ML estimates for known or invented materials (not calculations):

Formula & Symmetry & System & Method & Remark & Result \\
\hline
interface between Re(0001) and wurtzite-type BeO(101̄0) & - & - & ML-r²SCAN+rVV10 & this method failed a lab check & W_sep 0.88 J m⁻² \\
Co₂MnSi(110) [Fm3̄m]/InF₃(011̄2) [R3̄c] contact, coincidence cell 3 & - & - & ML-r²SCAN+rVV10 with HSE06 band edges & this method failed a lab check & electron injection barrier 0.96 eV \\
Bi & R-3m & dilute Sb solute & ML-r²SCAN+rVV10 & - & dissolution energy from the elemental solute 0.09 eV \\
interface between Ir(001) and fluorite-type SrF₂(110) & - & - & ML-r²SCAN+rVV10 with HSE06 band edges & - & electron injection barrier 4.50 eV \\
Cu₂InGaS₄ & I4̄, No. 82 & Al replacing In & ML-DD-RSH-CAM & further charges may be stable & trap level Et − Ev (0/1-) 2.44 eV \\
GeTc₂O₆ & P3̄1m, No. 162 & at T = 300 K & ML-r²SCAN & - & lattice thermal conductivity κ_pure of isotopically pure material 31.9 W/m-K \\
film of Ba₄Sb₂O(001) [I4/mmm] on CaSnO₃(001) [Pnma] & - & - & ML-r²SCAN+rVV10 with HSE06 band edges & - & VBO (Ba₄Sb₂O relative to CaSnO₃) 3.59 eV \\
NiAs2 on InGaP2(001) & - & - & ML-r²SCAN with HSE06 band edges & this method failed a lab check & electron injection barrier 1.00 eV \\
amorphous As oxynitride with 20% N & - & - & ML-r²SCAN & a learned potential made the glass & energy of formation (E_form) -1.47 eV per atom \\
HfTa₂V₂W₁₂Os₂ & C2/m, No. 12 & (601̄) surface & ML-r²SCAN & - & surface energy σ 3.36 J m⁻² \\
Ga₀.₅In₀.₅As–Zn₀.₁₈₇₅Mg₀.₈₁₂₅S₀.₆₂₅Te₀.₃₇₅ heterointerface on InP(001) & - & - & ML-HSE06 + SOC & this method failed a lab check & VBO (In₀.₅Ga₀.₅As relative to Zn₀.₁₈₇₅Mg₀.₈₁₂₅S₀.₆₂₅Te₀.₃₇₅) 0.85 eV \\
Nb₁₂InPbGe₄C₆ & P4mm, No. 99 & - & ML-r²SCAN & - & estimated energy band gap 0.00 eV \\
amorphous As25S75 & - & - & ML-HSE & a learned potential made the glass & estimated bandgap without tail states 2.85 eV \\
Co₃Bi on amorphous Al₂O₃ & - & - & ML-r²SCAN & a learned potential made the glass; this method failed a lab check & WF_eff 4.34 eV \\
PuHf6Sc3Sb4 & Pmc21 & - & ML-r²SCAN & - & compression modulus 96 GPa \\
non-crystalline zinc silicon oxide (Zn₀.₆₄Si₀.₃₆O₁.₃₆) & - & - & ML-r²SCAN & a learned potential made the glass & low-frequency dielectric constant 8.8 \\